These calculated values have been blurred a little, so none is exact.

In the case of the ZrSiTe/monolayer PtS2 junction, the unrelaxed work of separation from approximate r2SCAN+rVV10 is 0.4 J/m².
Going by approximate r²SCAN, the unrelaxed work of separation for W3Bi on amorphous HfO2 (remark: a learned potential made the glass) should be 0.2 J/m².
The approximate r2SCAN+rVV10 data give the unrelaxed work of separation for the 1T-TaS2/monolayer Bi2Se3 junction as about 0.29 J/m².
Based on approximate r²SCAN, the unrelaxed work of separation for the ReZr–a-SiO2 interface (remark: a learned potential made the glass) is estimated at 2.84 J/m².
If you need the unrelaxed work of separation for the FeNb–a-HfO2 interface (remark: a learned potential made the glass), approximate r²SCAN gives about 3.12 J/m².
For the Ir–a-ZrO2 interface (remark: a learned potential made the glass), we find the approximate r²SCAN unrelaxed work of separation to be 1.86 J/m².
The value we adopt for the approximate r2SCAN+rVV10 unrelaxed work of separation of the Pd (111)/monolayer MoSSe (Se side down) junction is 1.52 J/m².
The approximate r2SCAN+rVV10 unrelaxed work of separation for the TiS2/monolayer BiOI junction is about 0.05 J/m².
Next is largely disordered MoTl on amorphous HfO2 with 4.5 O/nm² between them (remark: a learned potential made the glass), where approximate r²SCAN puts the unrelaxed work of separation at 2.33 J/m².
At the approximate r²SCAN level, the unrelaxed work of separation for Ta3In on amorphous SiO2 (remark: a learned potential made the glass) is about 0.86 J/m².
In this work, the unrelaxed work of separation for the crystalline HfMoC2–a-ZrO2 interface (remark: a learned potential made the glass) at the approximate r²SCAN level is 2.47 J/m².
Next is the crystalline Pt–a-HfO2 interface, with 7 O/nm² at the interface (remark: a learned potential made the glass), where approximate r²SCAN puts the unrelaxed work of separation at about 1.4 J/m².
Using approximate r²SCAN, we find that the unrelaxed work of separation for the crystalline HfTaC2–a-HfO2 interface, with 7 O/nm² at the interface (remark: a learned potential made the glass) is 3.14 J/m².
Property: unrelaxed work of separation; system: monolayer h-BN on Td-WTe2; approximate r2SCAN+rVV10 value: about 0.0 J/m².
The approximate r2SCAN+rVV10 data give the unrelaxed work of separation for monolayer MoSe2 on Ag(111) as about 0.68 J/m².
The approximate r²SCAN unrelaxed work of separation for the Sn3Rh–a-ZrO2 interface (remark: a learned potential made the glass) is 0.2 J/m².
For the NiSi2 (111)/monolayer GeS junction (remark: the sheet didn't stay whole), the unrelaxed work of separation at the approximate r2SCAN+rVV10 level of theory is about 1.33 J/m².
